# Output of a DFT surrogate

ML-r²SCAN+rVV10 predicts that ZnZrWOx glass (Zn:Zr:W = 74:14:12) (remark: a learned potential made the glass) has a density of 5.93 g/cc.
ML-r²SCAN+rVV10 predicts that AlSiOx glass (Al:Si = 51:49) (remark: a learned potential made the glass) has a density of 2.60 g/cc.
ML-DFT-r2SCAN predicts that Zr–Al glass (58 at.% Zr and 42 at.% Al) (remark: a learned potential made the glass) has a density of 5.27 g/cc.
ML-r²SCAN+rVV10 gives amorphous Co66Al29Y5 oxynitride with 28% N (remark: a learned potential made the glass) a density of 4.76 g/cc.
ML-r²SCAN+rVV10 predicts that AlSiBCaOx glass (Al:Si:B:Ca = 51:25:18:6) (remark: a learned potential made the glass) has a density of 2.63 g/cc.
ML-r²SCAN+rVV10 predicts that amorphous Ta95Co5 oxide (remark: a learned potential made the glass) has a density of 7.46 g/cc.
ML-r²SCAN+rVV10 predicts that zinc zirconium aluminum oxide glass (Zr/(Zn+Zr+Al) = 0.12, Al/(Zn+Zr+Al) = 0.12) (remark: a learned potential made the glass) has a density of 5.20 g/cc.
ML-r²SCAN+rVV10 gives amorphous Si72N28 oxynitride with 36% N (remark: a learned potential made the glass) a density of 3.01 g/cc.
ML-r²SCAN+rVV10 gives HfLaWTiOx glass (Hf:La:W:Ti = 40:32:18:10) (remark: a learned potential made the glass) a density of 7.22 g/cc.
ML-r²SCAN+rVV10 predicts that tellurium aluminum lanthanum oxide glass (Al/(Te+Al+La) = 0.17, La/(Te+Al+La) = 0.06) (remark: a learned potential made the glass) has a density of 5.26 g/cc.
ML-r²SCAN+rVV10 gives amorphous Sb6Ge51Al37S6 (remark: a learned potential made the glass) a density of 4.44 g/cc.
ML-r²SCAN+rVV10 gives Li–Te–Se–S glass (29 at.% Li, 29 at.% Te, 9 at.% Se and 33 at.% S) (remark: a learned potential made the glass) a density of 4.16 g/cc.
ML-r²SCAN+rVV10 gives amorphous As62Ag5S33 (remark: a learned potential made the glass) a density of 4.18 g/cc.
ML-r²SCAN+rVV10 gives phosphorus tantalum lanthanum oxide glass (Ta/(P+Ta+La) = 0.09, La/(P+Ta+La) = 0.05) (remark: a learned potential made the glass) a density of 3.11 g/cc.
ML-r²SCAN+rVV10 gives Al-Si-Ti-O-N glass (cation ratio Al:Si:Ti = 58:30:12, N/(N+O) = 0.41) (remark: a learned potential made the glass) a density of 3.15 g/cc.
ML-r²SCAN+rVV10 predicts that amorphous Zn48Ge27Si25 oxide (remark: a learned potential made the glass) has a density of 4.23 g/cc.
ML-r²SCAN+rVV10 predicts that Ge–Te–Se glass (12 at.% Ge, 31 at.% Te and 57 at.% Se) (remark: a learned potential made the glass) has a density of 4.77 g/cc.
ML-r²SCAN+rVV10 predicts that gallium barium oxide glass (Ba/(Ga+Ba) = 0.1) (remark: a learned potential made the glass) has a density of 5.19 g/cc.
ML-r²SCAN+rVV10 gives Ti–As–Se glass (54 at.% Ti, 32 at.% As and 14 at.% Se) (remark: a learned potential made the glass) a density of 5.09 g/cc.
ML-r²SCAN+rVV10 predicts that ZrHfTaOx glass (Zr:Hf:Ta = 66:24:10) (remark: a learned potential made the glass) has a density of 6.78 g/cc.
ML-r²SCAN+rVV10 gives AlHfTiOx glass (Al:Hf:Ti = 41:36:23) (remark: a learned potential made the glass) a density of 6.01 g/cc.
ML-r²SCAN+rVV10 gives AlTiSiOx glass (Al:Ti:Si = 51:36:13) (remark: a learned potential made the glass) a density of 3.32 g/cc.
ML-r²SCAN+rVV10 gives Si-Hf-Al-O-N glass (cation ratio Si:Hf:Al = 64:32:4, N/(N+O) = 0.5) (remark: a learned potential made the glass) a density of 5.20 g/cc.
ML-r²SCAN+rVV10 gives amorphous Te43Nb42Ni15 oxide (remark: a learned potential made the glass) a density of 5.00 g/cc.
ML-r²SCAN+rVV10 gives amorphous In43Te24S33 (remark: a learned potential made the glass) a density of 5.23 g/cc.
ML-r²SCAN+rVV10 gives BZnCaOx glass (B:Zn:Ca = 51:25:24) (remark: a learned potential made the glass) a density of 3.23 g/cc.
ML-r²SCAN+rVV10 predicts that AlLaSiOx glass (Al:La:Si = 42:32:26) (remark: a learned potential made the glass) has a density of 4.16 g/cc.
ML-DFT-r2SCAN predicts that Pt–B–C glass (41 at.% Pt, 30 at.% B and 29 at.% C) (remark: a learned potential made the glass) has a density of 11.99 g/cc.
ML-r²SCAN+rVV10 predicts that ZnSiSnOx glass (Zn:Si:Sn = 61:23:16) (remark: a learned potential made the glass) has a density of 4.96 g/cc.
ML-r²SCAN+rVV10 predicts that amorphous Si73Zr27 oxynitride with 47% N (remark: a learned potential made the glass) has a density of 3.53 g/cc.
ML-r²SCAN+rVV10 predicts that Ga–Ge–Sb–Te glass (30 at.% Ga, 10 at.% Ge, 18 at.% Sb and 42 at.% Te) (remark: a learned potential made the glass) has a density of 5.55 g/cc.
ML-r²SCAN+rVV10 predicts that Hf-Mg-Al-O-N glass (cation ratio Hf:Mg:Al = 82:12:6, N/(N+O) = 0.37) (remark: a learned potential made the glass) has a density of 9.09 g/cc.